Within ML-DFT-PBEsol, the (211) face of cubic Cu$_2$Ti$_3$O (space group No. 213) is found to have a surface energy of 2.17 J/m2. Dilute-limit Si incorporation in Ni was studied in ML-DFT-r2SCAN, where its heat of solution ΔH$_{sol}$ from the pure element equals -1.53 eV. Within ML-DFT-r2SCAN, monoclinic BiYSe$_3$O$_{12}$ (space group No. 12) (remark: without LO-TO splitting) is found to have a top zone-centre optical mode of 979 cm^-1. The F$_{O}$ defect in monoclinic C$_8$H$_{12}$Br$_2$O$_4$ (space group No. 14) was studied in ML-DFT-HSE06 (remark: further charges may be stable), where its ε(+1/0) − E$_v$ equals 2.36 eV. The Li$_{Ir}$ defect in triclinic Ti$_3$IrO$_8$ (space group No. 1) (under the most favorable growth conditions for the defect) was studied in ML-r²SCAN with HSE06 band edges (remark: further charges may be stable), where its formation energy with the Fermi level at midgap equals 1.31 eV. tetragonal Mo$_2$La$_5$O$_{12}$ (space group No. 139) was studied in ML-r²SCAN+U, where its hole effective mass m$_p$* equals 6.3 mₑ. The (100) face of tetragonal NdTlTe$_2$ (space group No. 141) (from the bulk band edges) was studied in ML-DFT-HSE06 (remark: 4f levels left out), where its ionisation energy equals 4.44 eV. cubic CaBr$_2$ (space group No. 225) was studied in ML-DFT-HSE06, where its predicted electronic band gap equals 5.38 eV. The Br$_{Se}$ defect in orthorhombic CuP$_2$Se (space group No. 61) was studied in ML-DFT-HSE06 (remark: further charges may be stable), where its ε(0/−1) − E$_v$ equals 0.78 eV. glassy Pb$_{19.1}$Sn$_{11.6}$W$_{6.7}$O$_{62.5}$ was studied in ML-r²SCAN+rVV10 (remark: a learned potential made the glass), where its mass density (ρ) equals 7.46 g cm⁻³. The N$_{O}$ defect in hexagonal ZnO (space group No. 186) was studied in ML-PBE0 (remark: further charges may be stable), where its ε(0/−1) − E$_v$ equals 1.77 eV. The (010) face of orthorhombic Ag$_2$Mg$_3$Sc (space group No. 26) was studied in ML-DFT-r2SCAN, where its work function φ equals 3.59 eV. orthorhombic TaSi$_2$P$_2$SeS (space group No. 62) was studied in ML-DFT-r2SCAN (remark: without LO-TO splitting), where its top zone-centre optical mode equals 552 cm^-1. Within ML-DFT-r2SCAN, the (0001) face of rhombohedral Ti$_{12}$Mg$_2$NO$_9$ (space group No. 160) is found to have a surface energy of 1.63 J/m2. Within ML-r²SCAN+rVV10, monoclinic Bi$_4$InLa$_4$Rb (space group No. 12) is found to have a formation enthalpy of -0.97 eV per atom. Within ML-DFT-r2SCAN, an YSi contact on AlN(10-10) is found to have an interface energy E$_{int}$ of 1.77 J/m2. Within ML-r²SCAN with HSE06 band edges, ErH2/AlGaAs2(110) (remark: this method failed a lab check; 4f levels left out) is found to have a Φ$_{Bn}$ of 0.66 eV. Within ML-r²SCAN and r²SCAN+rVV10, tetragonal MgSbInTe$_4$ (space group No. 82) is found to have a static dielectric constant of 19.8. The V$_{Ta}$ defect in BZT (Ta$_2$ZnBa$_3$O$_9$) was studied in ML-r²SCAN with HSE06 band edges (remark: further charges may be stable), where its ε(0/−1) − E$_v$ equals 1.68 eV. Within ML-r²SCAN+rVV10 with HSE06 band edges, the ZrSiTe/ML ZrSe$_2$ junction (remark: this method failed a lab check) is found to have a Φ$_{Bn}$ of 0.28 eV. The Se$_{O}$ defect in monoclinic Sc$_2$Ag$_2$SeO$_3$ (space group No. 5) was studied in ML-r²SCAN with HSE06 band edges (remark: further charges may be stable), where its ε(+1/0) − E$_v$ equals 0.31 eV. Mn3ZnCo4Si4 (space group Cmmm) was studied in ML-DFT-HSE06, where its predicted electronic band gap equals 0.00 eV. The neutral V$_{Sc}$ defect in hexagonal RuScP (space group No. 189) (Sc-rich conditions) was studied in ML-DFT-r2SCAN, where its E$_{form}$ equals 3.43 eV. the ML WS$_2$–a-Sm$_{0.8}$Sc$_{0.2}$O$_{1.5}$ interface was studied in ML-r²SCAN with hybrid band edges (remark: a learned potential made the glass; this method failed a lab check; 4f levels left out), where its CBO (insulator relative to the semiconductor) equals 2.99 eV.